Values estimated by a neural network for real and hypothetical materials:

With ML-r2SCAN+rVV10, we obtain for orthorhombic AlGaN2(010) [wurtzite (10-10)]/rhombohedral Ga3PO7(11-20) (remark: this method failed a lab check) a work of separation of 2.24 J/m².